triclinic Na2Be3Te4 (sodium beryllium telluride) [No. 1] by ML-r2SCAN+rVV10 => static dielectric constant 10
monoclinic sodium tetratitanate (Na2Ti4O9) [No. 12] by ML-DFT (r2SCAN) => static dielectric constant 23